CdNi₂C₄ (space group No. 63), C and Cd on each other's sites, charge: 0 by ML-r2SCAN+rVV10 => formation energy of a pair of neighbouring anti-site defects 4.36 eV